# Values estimated by a neural network for possibly hypothetical materials (not first-principles results)

Calculations on tetragonal Pt3Ge(101)/rhombohedral MoS2(0001) with ML-r²SCAN+rVV10 with HSE06 band edges (remark: this method failed a lab check) yield a φBn of 0.61 eV.

With ML-r²SCAN+rVV10 with HSE06 band edges, we obtain for rhombohedral Sr3P2O8(01-12)/cubic ScF3(100) a barrier height for holes going from Sr3P2O8 to ScF3 of 3.11 eV.

Calculations on La4Mo2O11 [P42/n] with ML-r²SCAN+U yield an estimated E_gap of 1.42 eV.

With ML-DD-RSH-CAM, we obtain for a Co substitutional on Li in K2LiAlH6 [R-3m] (remark: further charges may be stable) a (0/-) level relative to the valence band maximum of 4.99 eV.